{"compound": "a-Ta₀.₆Zr₀.₄O₂.₃/SiGe₃", "method": "ML-r2SCAN with hybrid band edges", "remark": "a learned potential made the glass; this method failed a lab check", "conduction band discontinuity (Ta₀.₆Zr₀.₄O₂.₃ relative to SiGe₃) [eV]": 1.44}
{"compound": "MgSeS₃", "space_group": "R3̄, #148", "method": "ML-r2SCAN+U", "mh* [mₑ]": 1.47}
{"compound": "Ac₂Zn₂O₅", "space_group": "I4₁/a, #88", "method": "ML-r²SCAN", "mh* [mₑ]": 1.37}
{"compound": "ordered CdSn₀.₅Si₀.₅P₂", "space_group": "I4̄, #82", "method": "ML-r²SCAN", "CBM effective mass [mₑ]": 0.159}
{"compound": "SbAsO₄", "space_group": "P2₁/m, #11", "system": "Mn atom occupying a Sb lattice site (Mn_Sb)", "method": "ML-r2SCAN+rVV10 with HSE06 band edges", "remark": "further charges may be stable", "trap level Et − Ev (0/+) [eV]": 0.87}
{"compound": "Y4LuZr8AlS20", "space_group": "P-6m2", "method": "ML-r²SCAN", "bulk elastic modulus [GPa]": 70}
{"compound": "LaReB₄Rh₂C", "space_group": "I4/mmm, #139", "method": "ML-r²SCAN", "remark": "without LO-TO splitting", "highest phonon wavenumber at q = 0 (without LO–TO splitting) [1/cm]": 1254}
{"compound": "Mg₂FrK₃Ge₂O₈", "space_group": "Pca2₁, #29", "system": "temperature: 300", "method": "ML-r2SCAN+rVV10", "r2SCAN-BTE orientationally averaged lattice thermal conductivity at 300 K in the isotopically pure limit [W m⁻¹ K⁻¹]": 0.88}
{"compound": "Pb(111) coating on rock salt-type LiF(001)", "method": "ML-r2SCAN+rVV10", "remark": "this method failed a lab check", "work of interfacial separation per unit area [J m⁻²]": 0.25}
{"compound": "CdTe(110)–La₂Sb interface", "method": "ML-r²SCAN", "interface energy E_int [J m⁻²]": -1.44}
{"compound": "GeO₂(101̄0) [P3₁21]/CaMoO₄(001) [I4₁/a] interface", "method": "ML-r2SCAN+rVV10", "remark": "this method failed a lab check", "interface separation energy [J m⁻²]": 1.87}
{"compound": "ScGaS3", "space_group": "Cm", "method": "ML-r²SCAN", "electronic dielectric permittivity εel (r2SCAN meta-GGA)": 5.97}
{"compound": "CoZr3S6", "space_group": "Cm", "method": "ML-HSE06", "predicted band-gap energy [eV]": 0.05}
{"compound": "NbZn3Al2", "space_group": "P-3m1", "system": "(10-14) surface", "method": "ML-r²SCAN", "r²SCAN adsorption energy of N [eV]": -1.48}
{"compound": "ordered Sr₆Sn₀.₇₅Ge₀.₂₅O₈", "space_group": "Pm3̄m, #221", "method": "ML-r2SCAN and PBEsol+U", "high-frequency dielectric constant ε∞": 3.65}
{"compound": "Zn₃AuLa", "space_group": "Cmcm, #63", "method": "ML-r²SCAN", "G-modulus [GPa]": 20.3}
{"compound": "cobalt metal", "space_group": "Im3̄m, #229", "system": "isolated Sr solute atom", "method": "ML-r²SCAN", "heat of solution with respect to the pure elemental solute [eV]": 4.74}
{"compound": "Bi₈In₄K₆Se₉", "space_group": "P6₃/mmc, #194", "system": "(101̄0) surface", "method": "ML-r²SCAN", "E_vac − E_VBM [eV]": 3.92}
{"compound": "In₂Nb", "space_group": "P6₃/mmc, #194", "system": "(112̄0) surface", "method": "ML-r²SCAN", "workfunction [eV]": 4.21}
{"compound": "Pb(111) coating on Zr-terminated orthorhombic perovskite-type SrZrO₃(101)", "method": "ML-r2SCAN+rVV10 with HSE06 band edges", "n-type SBH [eV]": 1.97}
{"compound": "V₇Zr₃Si₅O₂₀", "space_group": "C2/m, #12", "system": "(0 1 0) surface", "method": "ML-r2SCAN+U", "E_vac − E_VBM [eV]": 4.07}
{"compound": "junction between KTaO₃ and KNbₓSb₁₋ₓO₃ (x = 0.75), pseudomorphic on LaScO₃(001)", "method": "an ML model of a dielectric-dependent hybrid+SOC", "remark": "this method failed a lab check", "conduction band step from KTaO₃ to KNb₀.₇₅Sb₀.₂₅O₃ [eV]": -0.57}
{"compound": "Ca2N on Si(001), with segregated In", "method": "ML-r2SCAN with HSE06 band edges", "remark": "this method failed a lab check", "n-type SBH [eV]": 0.49}
{"compound": "non-crystalline gallium-germanium-tellurium (6 at.% Ga, 27 at.% Ge and 67 at.% Te)", "method": "ML-r2SCAN+rVV10", "remark": "a learned potential made the glass", "mass per unit volume [g cm⁻³]": 5.39}